Estimates for ideal, clean interfaces

Pm-3m LaMg(110) on Fm-3m Li2S(110) by ML-estimated r2SCAN+rVV10 (remark: this method failed a lab check: work of separation) => interface separation energy 1 J/m²
cubic Co2MnSn(111)/trigonal HfSe2(0001) by ML-estimated r2SCAN+rVV10 (remark: this method failed a lab check: work of separation) => interface separation energy 1.31 J/m²
tetragonal MoSi2(101)/cubic Nb3Au(100) by ML-estimated r2SCAN+rVV10 => interface separation energy 4.26 J/m²
orthorhombic Ge2ON2(110)/monoclinic Y2MoO6(010) by ML-estimated r2SCAN+rVV10 => interface separation energy 1.87 J/m²
Cu(111) on a zabuyelite-structured Li2CO3(001) substrate by ML-estimated r2SCAN+rVV10 (remark: this method failed a lab check: a work of adhesion's change between two substrates) => work of interfacial separation per unit area 0.41 J/m²
V(110) on a Hf-terminated aluminium diboride-structured HfB2(0001) substrate by ML-estimated r2SCAN+rVV10 (remark: this method has passed no lab check, and failed one on pairs that react) => work of interfacial separation per unit area 4.74 J/m²
cubic LaZn(100)/cubic CdTe(110) by ML-estimated r2SCAN+rVV10 (remark: this method failed a lab check: work of separation) => interface separation energy 1.63 J/m²
cubic ZrO2(111)/orthorhombic CaSO4(100) by ML-estimated r2SCAN+rVV10 => interface separation energy 0.85 J/m²
tetragonal NbGa3(101)/tetragonal CaGeN2(110) by ML-estimated r2SCAN+rVV10 (remark: this method failed a lab check: work of separation) => interface separation energy 1.97 J/m²
cubic Ca(100)/rhombohedral NaErS2(10-14) by ML-estimated r2SCAN+rVV10 (remark: this method failed a lab check: work of separation) => interface separation energy 1.24 J/m²
Al(111) on LiYF4(112) (scheelite structure) by ML-estimated r2SCAN+rVV10 (remark: this method failed a lab check: a work of adhesion's change between two substrates) => work of interfacial separation per unit area 0.37 J/m²
hexagonal ZnO(0001)A/rhombohedral YOF(01-12) by ML-estimated r2SCAN+rVV10 => interface separation energy 1.24 J/m²